Surrogate-model predictions

Q: What does ML-r2SCAN+rVV10 give for Pnma Sr3SiO(100) on Pm-3m CsAu(110)?
A: The work of separation is 0.66 J/m².

Task: estimate the ML-r2SCAN+rVV10 result for R-3m Ti8C5(01-15) on Pnnm OsP2(010) (remark: this method failed a lab check: work of separation).
Answer: work of separation 3.27 J/m²

Task: estimate the ML-r2SCAN+rVV10 result for monoclinic Cu2SiSe3(010) on a rhombohedral AlF3(10-14) substrate.
Answer: work of separation 0.64 J/m²

Q: What does ML-r2SCAN+rVV10 give for monoclinic Pt5Se4(001) on a cubic YbHg(110) substrate?
A: The work of separation is 2.37 J/m².

Q: What does ML-r2SCAN+rVV10 give for B2 HoMg(110) on a monoclinic Pd5B2(100) substrate?
A: The work of separation is 3.5 J/m².

Q: What does ML-r2SCAN+rVV10 give for fcc Rh(111) on a cubic YB6(111) substrate?
A: The work of separation is 3.8 J/m².

Q: What does ML-r2SCAN+rVV10 give for Bi(0001) in contact with wurtzite-structured AlN(11−20) (remark: this method failed its lab check)?
A: The work of separation is 0.5 J/m².

Q: What does ML-r2SCAN+rVV10 give for P-3m1 Ti2O(10-10) on C2/m Ni3Sn4(001)?
A: The work of separation is 3.68 J/m².

Task: estimate the ML-r2SCAN+rVV10 result for cubic Nb3Sn(110) on a cubic ScPdSb(110) substrate (remark: this method failed a lab check: work of separation).
Answer: work of separation 3.03 J/m²

Q: What does ML-r2SCAN+rVV10 give for C40 NbGe2(10-10) on a monoclinic ZnWO4(010) substrate (remark: this method failed a lab check: work of separation)?
A: The work of separation is 1.36 J/m².

Task: estimate the ML-r2SCAN+rVV10 result for Fm-3m Ca(111) on C2/c LaNbO4(22-1) (remark: this method failed a lab check: work of separation).
Answer: work of separation 1.44 J/m²

Task: estimate the ML-r2SCAN+rVV10 result for monoclinic Ni3Sn4(100) on a rhombohedral RbTmS2(0001) substrate (remark: this method failed a lab check: work of separation).
Answer: work of separation 0.42 J/m²